Calculated results with some random noise added

Compound & Symmetry & Case & Functional & Acceptor ionization energy (0/-) [eV] \\
\hline
HfO2 & Pca21 & Sr on Hf's site next to Y on Hf's site & approximate HSE06 & 0.73 \\